# A fitted model's guesses for real and hypothetical materials (not first-principles results)

When YHf3Mn8 in R3m is calculated with ML-DFT (r2SCAN), the ΔHf is -0.11 eV/atom.
When a (132) slab of CuZn2Te3 in Imm2 is calculated with ML-r²SCAN+rVV10, the γ_surf is 0.49 J/m2.
When ScSi on ZnO(10-10) is calculated with ML-DFT (r2SCAN), the specific interfacial energy is -3.08 J/m2.
When amorphous Si93Sr7 oxynitride with 48% N is calculated with ML-r²SCAN+rVV10 (remark: a learned potential made the glass), the gravimetric density is 2.85 g/cm3.
We ran ML-r²SCAN with HSE06 band edges on Pt3In deposited on Si(001), with O segregated at the interface (remark: this method failed a lab check) and found that its ΦBn is 0.70 eV.
When Cu2Hf2O5 in P2_1/c is calculated with ML-DFT (r2SCAN), the high-frequency dielectric constant ε∞ (r2SCAN) is 5.51.
We ran ML-DFT (r2SCAN) on Mn10Nb3C7 in Pca2_1 and found that its ΔHf is -0.16 eV/atom.
We ran ML-DFT (r2SCAN) on SiO2 covered by crystalline Mo3HfN4 (remark: a learned potential made the glass) and found that its rigid work of separation is 1.08 J/m2.